Machine-learning estimates, not calculations

formula; method; remark; interface separation energy [J m-2]
P6₃/mmc Co(101̄1) on a P4/mbm RbAlF₄(001) substrate; surrogate r2SCAN+rVV10; this method failed a lab check: work of separation; 0.2
F4̄3m AlAs(110) on a F4̄3m GaN(110) substrate; surrogate r2SCAN+rVV10; -; 1.8
P4/mmm TaRu(111) on a Pm3̄m TbHg(100) substrate; surrogate r2SCAN+rVV10; -; 3.8
P4₂/mnm CoGa₃(111) on a P6₃/mmc WB₂(0001) substrate; surrogate r2SCAN+rVV10; -; 4.1
P63/mmc Hf(0001) on Pm-3m Ni3Ge(111); surrogate r2SCAN+rVV10; -; 4.6
P4/nmm ZrSiS(001) on a Fm3̄m LaH₂(111) substrate; surrogate r2SCAN+rVV10; -; 1.4
Pnnm NiSb₂(101) on a R3̄m SrNiF₆(112̄0) substrate; surrogate r2SCAN+rVV10; this method failed a lab check: work of separation; 1.4
Fm3̄m CoSi₂(110) on a Cmcm LaRh(010) substrate; surrogate r2SCAN+rVV10; -; 2.4
Fm-3m HfN(100) on Cmcm TiSi2(021); surrogate r2SCAN+rVV10; -; 2.2
P6₃/m Nb₃S₄(101̄0) on a Fm3̄m HgPo(100) substrate; surrogate r2SCAN+rVV10; -; 1.4
Pm3̄m LaB₆(111) on a P4/mmm TiAlN₂(001) [rock salt (100)] substrate; surrogate r2SCAN+rVV10; -; 1.6
P6₃/mmc Co(0001) on a F4̄3m TaRuSb(110) substrate; surrogate r2SCAN+rVV10; this method failed a lab check: work of separation; 3.8
C2/c Lu₂SiO₅(101̄) on a F4̄3m BeS(111)B substrate; surrogate r2SCAN+rVV10; -; 1.4
P6₃/mmc Tc(0001) on a P4₁32 Mo₃Al₂C(100) substrate; surrogate r2SCAN+rVV10; -; 4.5
I4/mcm Ta₅Si₃(110) on a Pm3̄m FeNi₃(110) substrate; surrogate r2SCAN+rVV10; -; 5.2
P-3m1 SrMg2N2(10-11) on P42/mnm MgF2(101); surrogate r2SCAN+rVV10; -; 0.9